Estimated by a model fitted to DFT

Formula  Method  Ideal work of separation [J m-2]
cubic Si(100)/rhombohedral RbYS₂(112̄0)  ML-r²SCAN+rVV10  0.94
rhombohedral PdCoO₂(0001)/rhombohedral Ti₂O₃(0001)  ML-r²SCAN+rVV10  4.84
Pnma GdGaO3(100) on P-4m2 Si3Ge(112) [diamond structure (110)]  ML-r²SCAN+rVV10  2
cubic Mg₃NF₃(100)/tetragonal Cu₂CdSiTe₄(001)  ML-r²SCAN+rVV10  0.79